monoclinic RhRuSe<sub>4</sub> in P2<sub>1</sub>/c, monoclinic
functional: ML-DFT (PBEsol)
estimated E<sub>gap</sub>: 0.00 eV

Ca12Zn2HgIr in Amm2
functional: ML-r2SCAN meta-GGA
remark: without LO-TO splitting
highest phonon wavenumber at q = 0 (without LO–TO splitting): 203 cm^-1

MgBeSi2P4 in I-4, K on Be's site
functional: ML-r2SCAN+rVV10 with HSE06 band edges
remark: further charges may be stable
charge-state transition level (0/1-) referenced to the VBM: 0.88 eV

orthorhombic Nb<sub>3</sub>MoRu in Cmcm, orthorhombic, (001) surface plane
functional: ML-r2SCAN meta-GGA
E<sub>vac</sub> − E<sub>F</sub>: 4.42 eV